formula & method & remark & ΔE$_{form}$ [eV/atom] \\
\hline
amorphous As42Sb9Te43S6 & ML-r2SCAN+D3 & a learned potential made the glass & 0.08 \\
amorphous SiO$_2$–La$_2$O$_3$–Y$_2$O$_3$ (89.5 mol% SiO$_2$, 8.3 mol% La$_2$O$_3$, 2.2 mol% Y$_2$O$_3$) & ML-r²SCAN & a learned potential made the glass & -3.07 \\
amorphous As92Ti8 oxynitride with 20% N & ML-r²SCAN & a learned potential made the glass & -1.58 \\
amorphous (Al$_2$O$_3$)$_{0.424}$(Sc$_2$O$_3$)$_{0.169}$(SiO$_2$)$_{0.305}$(Ta$_2$O$_5$)$_{0.102}$ & ML-r²SCAN & a learned potential made the glass & -3.17 \\